# Approximate values from a learned model for real and hypothetical materials (not calculations)

cubic Sr7Ca24LaMg4Pt4 [Fm-3m]; ML-r2SCAN; reflectance at 650 nm 68.5 %
orthorhombic Ca4FeAgMo2O12 [Imm2]; ML-r2SCAN+U; 66 component of the elastic stiffness tensor in Voigt notation 51.3 GPa
tetragonal K4Ru2OF10 [I4/mmm], at 300 K; ML-r2SCAN+rVV10; thermal diffusivity due to phonons 0.51 mm²/s
monoclinic CaGaSb2 [P21/m]; ML-r2SCAN; worst-axis resistivity scaling figure of merit ρ0 × λ 241 ×10⁻¹⁶ Ω m²
hexagonal Sc3CuSiSe7 [P63]; ML-r2SCAN+rVV10 shifted to the HSE06 gap; no(589 nm) 3.28
K2MnAuBr6 [I4/mmm]; ML-r2SCAN + spin-orbit coupling; conduction-band spin-splitting coefficient α 0.0000 eV Å
non-crystalline Hf0.62Ca0.38O1.345N0.183; ML-r2SCAN+rVV10 (remark: a learned potential made the glass); average coordination number of the cations 5.95
tetragonal BaIn2Se4 [P4/nbm]; ML-r2SCAN+rVV10; spacing of the two lowest CBs 0.69 eV
rhombohedral Mn2AuC [R-3m]; ML-r2SCAN; reflectance at 650 nm 57.8 %
Al16CoRu7Rh8 [I4/mmm]; ML-r2SCAN; interband ε2 at 1 eV 15.4
orthorhombic MgIn6Ga2 [Immm]; ML-r2SCAN; reflectance at 550 nm 87.6 %
Li2BiSbSe4 [P2/m]; ML-r2SCAN + spin-orbit coupling; conduction-band spin-splitting coefficient α 0.0000 eV Å